Every entry in this file is a machine-learned estimate of what the listed functional would return, not a calculated or measured result. Some random noise has been added.

[estimated HSE06] The binding energy of the complex for neutral pair from neutral constituents (> 0 is attractive) for F on Si's site next to interstitial Zr in diamond cubic Si (Fd-3m) is about 3.0 eV.
Estimated r2SCAN predicts the segregation energy (energy change on moving the dopant from inside the semiconductor to its most stable interface site) for Au on Ge(110) with a substitutional Zn atom at the interface (remark: an idealized interface) to be -1.25 eV.
Next is Se occupying one Ge site at the interface of Y₅Ge₃ on Ge(111) (remark: an idealized interface), where estimated r2SCAN puts the interface segregation energy (lowest-energy interface site minus semiconductor bulk site) at -3.4 eV.
In the case of In substituting for Ge adjacent to Al substituting for Si (InGe–AlSi) in zincblende Si0.5Ge0.5 (ordered mixed crystal), the binding energy (positive if they attract) (between neutral defects) from estimated HSE06 is -0.2 eV.
With estimated r2SCAN, the segregation energy (minimum dopant energy over interface sites minus its energy within the semiconductor) for an extra Al atom between lattice sites at the boundary between Ge(001) and a film of LaRh₃ (remark: an idealized interface) is -2.9 eV.
